ScZr2P3 (space group P-3m1, No. 164) by ML-DFT (r2SCAN) -> intrinsic resistivity at 300 K 19.8 μΩ-cm
Na2ZnGeO4 (space group Pc, No. 7) by ML-r2SCAN+U and HSE06 -> εs 5.86
AgGaSiS4 (space group I-4), Ga on Si's site by ML-r2SCAN with HSE06 band edges (remark: further charges may be stable) -> E(0/-) - E_VBM 0.65 eV
Al2Si7C7N2 (space group I41/a, No. 88) by ML-r2SCAN+rVV10 -> mh* 0.97 m_0
amorphous 43.2Al2O3–48.5SiO2–8.3Sc2O3 (mol%) by an ML model of a learned potential -> mass density (ρ) 2.74 g/cm³
Ga2S3 (space group Cc, No. 9), Mg_Ga by ML-DD-RSH-CAM (remark: further charges may be stable) -> E(0/-) - E_VBM 0.94 eV
OsCo5Ga4 (space group C2/m) by ML-DFT (r2SCAN) -> formation energy -0.08 eV atom⁻¹
amorphous 73.8HfO2–19.3ZrO2–7La2O3 (mol%) by ML-r2SCAN+rVV10 (remark: a learned potential made the glass) -> elastic modulus (E) 135 GPa
ZnGa2SnN4 (space group I-4, No. 82) by ML-hybrid DFT (HSE06) -> electronic contribution to the dielectric constant 5.83
Ba7Y2Sn7Pd2 (space group P63/mmc, No. 194), Ba–Y exchange defect, charge: 0 by ML-DFT (r2SCAN) -> site-exchange energy for two neighboring atoms 0.91 eV
Sr3YGe2O9 (space group P-3m1, No. 164) by ML-r2SCAN+U -> formation energy -2.75 eV atom⁻¹
NbCoSi(001) (space group Pnma, No. 62) by ML-DFT (r2SCAN) -> E_vac − EF 4.22 eV